Approximate values: calculated results with some random noise added.

The approximate r²SCAN number for the segregation energy per defect of the Co Σ11(113) grain boundary with C at interstitial site 1 is about -0.48 eV.
For the O-doped W Σ7(123) grain boundary (large-volume substitutional site), the approximate LDA (VASP, on a learned potential's structure) segregation energy per defect is -3.4 eV.
System: a Σ9(114) boundary in copper with sulfur replacing the host atom at the tightly packed site; functional: approximate r²SCAN (Ansatz, on a learned potential's structure, coarse mesh); segregation energy per defect: 0.1 eV.
Result for a (10-11) GB in Ru with C inserted in interstice 1, approximate r²SCAN (Ansatz, on a learned potential's structure, coarse mesh) level, segregation energy per defect: about -0.66 eV.
Approximate r²SCAN (VASP, on a learned potential's structure, mesh ang: 32) | the Σ7(123) tungsten bicrystal interface with sulfur incorporated interstitially at site 1 | segregation energy per defect | about -3.6 eV
The approximate r²SCAN data give the segregation energy per defect for a Σ17(530) grain boundary in Cu (structure 2) with O at interstitial site 1 as -1.45 eV.
The segregation energy per defect that approximate r²SCAN assigns to a 2-fold supercell of the Σ5(210) GB in Cu containing C at interstitial position 1 is -0.76 eV.
This section concerns a Σ3(112) grain boundary in Mo with O for its roomy atom, in a 2-fold cell, whose segregation energy per defect in approximate r²SCAN (Ansatz, relaxing) is about -0.67 eV.
Within the approximate LDA (VASP, on a learned potential's structure, mesh ang: 32) approximation, the segregation energy per defect for a Σ5(310) grain boundary in Cu with C in hole 2 and C for its roomy atom and S for its tight atom takes the value -1.3 eV.
In approximate r²SCAN, the segregation energy per defect associated with the Ir Σ3(112) GB with interstitial B at site 1 is -1.5 eV.
The segregation energy per defect that approximate r²SCAN assigns to a Σ17(530) boundary in molybdenum missing both its loosely packed atom and its tightly packed atom is about -2.07 eV.
With the approximate r²SCAN functional, the segregation energy per defect for the Mo Σ17(410) GB with S substituted for Mo at the loose site works out to -2.35 eV.
Property: segregation energy per defect; system: a Σ27(115) grain boundary in Cu with substitutional O at the loose site (3-fold supercell); approximate HSE06 (Ansatz, on a learned potential's structure, coarse mesh) value: 0.28 eV.
System: a Σ13(510) grain boundary in Mo with vacancies at both the loose site and the tight site; functional: approximate r²SCAN (VASP, on a learned potential's structure, cutoff ev: 450, mesh ang: 32, semicore: True); segregation energy per defect: -2.95 eV.
The approximate r²SCAN prediction for the segregation energy per defect of the Cu Σ17(530) GB with S substituted for Cu at the loose site is about -0.78 eV.
The entry for Rh Σ3(111) with substitutional P at one expanded and one compressed GB site in a cell of 2 times the boundary area records the approximate r²SCAN segregation energy per defect as -0.64 eV.
